These calculated values have been blurred a little, so none is exact

Compound & Space group & System & Method & Remark & Result \\
\hline
wurtzite AlN & P63mc & nearest-neighbor pair of a gallium atom occupying an aluminum site and calcium substituting for aluminum & approximate HSE06 & - & ε(+1/0) referenced to the valence band edge 0.43 eV \\
HfO2 & P21/c & interstitial As diffusion, monoclinic, charge -1 & approximate HSE06 & - & migration barrier (within the (1 0 0) plane) 1.27 eV \\
3C-SiC & - & 1NN complex of the V_Si defect with an empty Si lattice site & approximate HSE06 & v_Si–v_Si(0) can rearrange into a lower defect; v_Si can rearrange into a lower defect & neutral binding energy 0.03 eV \\
α-Al2O3 & R-3c & nearest-neighbour pair of Zr at a site normally held by Al and a single Zr atom replacing Al & approximate HSE06 & - & transition level above valence band (0/-1) 6.37 eV \\
monoclinic ZrO2 & - & Al_Zr-Ca_Zr complex & approximate HSE06 & the host may rearrange around Al_Zr–Ca_Zr(0); the host may rearrange around Ca_Zr(0) & binding energy for Al_Zr(0) + Ca_Zr(0) → Al_Zr–Ca_Zr(0) 1.33 eV \\
bixbyite In2O3 & - & Hf substituting for In paired with Mo on the In site & approximate HSE06 & - & binding energy with pair and constituents neutral -0.1 eV \\
A-type La2O3 & - & nearest-neighbor pair of an O vacancy and the La vacancy & approximate HSE06 & the host may rearrange around v_La–v_O(+2); a lower state of v_La–v_O(+2) may be missing; the host may rearrange around v_La–v_O(+1) & +2/+1 level relative to the VBM 1.23 eV \\
Y3Al5O12 & Ia-3d & interstitial W in charge state +2, garnet, unpaired electrons: 2 & approximate HSE06 & - & rate-limiting migration barrier (in all three dimensions) 1.29 eV \\
alpha-SnO & P4/nmm & N_O-Na_Sn pair & approximate HSE06 & - & neutral binding energy -0.58 eV \\
InGaZnO4 & P2/m & Li at a site normally held by Zn next to the N-on-O substitution, an ordered alloy & approximate HSE06 & - & position of the -1/-2 level above the VBM 2.5 eV \\
wurtzite GaN & - & Be on Ga's site next to Mg on Ga's site & approximate HSE06 & - & binding energy when E_F lies at the conduction band's bottom -0.37 eV \\
ZnSe & F-43m & Na_int with charge +1, zinc-blende & approximate r2SCAN & - & hopping barrier for long-range diffusion (in all three dimensions) 1.19 eV \\
ZnO & P63mc & Ru on interstitial sites carrying total charge +3, wurtzite, unpaired electrons: 1 & approximate HSE06 & The search reached its limit of time before it had tried every likely hop, so a lower path is likelier than usual & migration enthalpy (in all three dimensions) 1.18 eV \\
WSe2 & - & mobile interstitial Zn in the 0 charge state, bulk 2H & approximate HSE06 & - & kinetic barrier to long-range diffusion (within the (0 0 1) plane) 0.98 eV \\
Si-I & - & Cu interstitial beside C at a Si site & approximate HSE06 & - & binding energy for E_F pinned at mid-gap 0.09 eV \\
zinc-blende GaAs & F-43m & vacancy on the As site beside Cu at a Ga site & approximate HSE06 & - & +1/-1 level, VBM-referenced 0.46 eV \\